{"formula": "Ag2F7GaSr", "sg": "Imma", "xc": "ML-DFT (r2SCAN)", "electron effective mass [electron masses]": 0.54}
{"formula": "Ir17La27Mn", "sg": "P1", "xc": "ML-DFT (r2SCAN)", "bulk modulus [GPa]": 57}
{"formula": "Ca4MgO16SnTe3", "sg": "P2_1/c", "xc": "ML-r2SCAN+U and HSE06", "static dielectric constant": 12.9}
{"formula": "Ga4SnS7", "sg": "Pc", "case": "O on S's site, in the growth that favours it most", "xc": "ML-r2SCAN with HSE06 band edges", "remark": "further charges may be stable", "formation energy with Fermi level in mid gap [eV]": 0.45}